Machine-learning estimates, not calculations

ML-predicted HSE06 gives a complex of C on the O site and a N atom occupying an O site in hexagonal La2O3 (remark: shallow levels aren't counted) a depth of the +5/+3 level below the CBM of 2.77 eV.

ML-estimated HSE06 predicts that a single Ta atom replacing Hf directly beside the K-on-Zr substitution in Hf0.5Zr0.5O2 in hafnia's polar orthorhombic form, with Hf and Zr in alternate (001) planes (remark: shallow levels aren't counted) has a distance of the +1/0 level below the conduction band of 4.65 eV.

ML-estimated HSE06 gives molybdenum in place of one tin atom next to silicon in place of one tin atom in rutile SnO2 (P42/mnm) (remark: shallow levels aren't counted) a ε(+1/0) measured down from the conduction band edge of 0.04 eV.

estimated HSE06 predicts that a vacancy on the silicon site beside lanthanum in place of one silicon atom in beta-Si3N4 (P63/m) (remark: shallow levels aren't counted) has a -4/-5 level below the conduction band minimum of 1.64 eV.

ML-HSE06 predicts that Si substituting for C as a nearest neighbour of one C atom in an interstitial position in C (Fd-3m) (remark: shallow levels aren't counted) has a CBM-referenced depth of ε(0/-1) of 1.97 eV.

surrogate HSE06 predicts that the Lu_Be substitutional defect as a nearest neighbour of Ge substituting for Be in wurtzite BeO (remark: shallow levels aren't counted) has a depth of the +3/+1 level below the CBM of 5.27 eV.

surrogate HSE06 predicts that a Cr_i interstitial beside indium in place of one gallium atom in zinc-blende GaP (F-43m) (remark: shallow levels aren't counted) has a charge transition level (+2/+1) below the conduction band minimum of 2.06 eV.

surrogate HSE06 gives the N_O-Nb_Y complex in C-type Y2O3 (remark: shallow levels aren't counted) a ε(+5/+4) measured down from the conduction band edge of 4.84 eV.

ML-estimated HSE06 predicts that the Al_Hf-Na_Hf complex in monoclinic HfO2 (remark: shallow levels aren't counted) has a distance of the 0/-1 level below the conduction band of 4.75 eV.

ML-predicted HSE06 gives a complex of P in place of one Si atom and Ti substituting for Zr in ZrSiO4 (I41/amd) (remark: shallow levels aren't counted) a transition level below conduction band (0/-1) of 0.71 eV.

surrogate HSE06 predicts that interstitial H and one La atom in place of a host Hf atom side by side in hafnon, HfSiO4 (remark: shallow levels aren't counted) has a depth of the +2/+1 level below the CBM of 7.2 eV.

estimated HSE06 gives the first-neighbour pair formed by Y at a site normally held by Ga and a vacancy left by a missing Ga atom in hexagonal GaN (remark: shallow levels aren't counted) a ε(+1/0) measured down from the conduction band edge of 2.58 eV.